ML-HSE06 with spin–orbit coupling gives the Cd₀.₆₂₅Mg₀.₃₇₅Se₀.₃₁₂₅Te₀.₆₈₇₅/CdSe interface, coherently strained to (001)-oriented Zn₀.₈₇₅Cd₀.₁₂₅Te (remark: this method failed a lab check) a valence-band offset (Cd₀.₆₂₅Mg₀.₃₇₅Se₀.₃₁₂₅Te₀.₆₈₇₅ minus CdSe) of 0.50 eV. ML-HSE06 on a learned potential's paths gives O migration by the vacancy mechanism in CdO2 in P-3m1 (charge: -2, path: the easiest) a migration barrier of 1.05 eV. ML-DFT (r2SCAN) predicts that crystalline PdRu on amorphous HfO2 with 2 O/nm² between them (remark: a learned potential made the glass; this method failed a lab check) has an effective metal work function of 5.12 eV. ML-r2SCAN, quasi-harmonic to first order predicts that hexagonal Ga₂FeU₆ in P6̄2m has an α_V/3 at 300 K (r2SCAN) of 11.2 10⁻⁶/K. ML-DFT (r2SCAN) gives the (102̄) surface plane of monoclinic BaGeLa₂Ga₂O₈ in P2₁ a surface energy σ of 0.85 J/m2. ML-r2SCAN with HSE06 band edges gives substitutional antimony on the tin site in orthorhombic SnCaO₃ (defect formation energy minimized over growth conditions) (remark: further charges may be stable) a ΔH_f (E_F = E_VBM + E_g/2) of -1.22 eV. ML-r2SCAN+rVV10 gives tetragonal Ag₃Li₅Na₁₀Po₃O₆ in P4/mmm an E_form of -1.26 eV atom⁻¹. ML-r2SCAN+rVV10 gives the (010) surface plane of orthorhombic PHF₄ in Cmcm an ionization potential (IP) of 9.10 eV.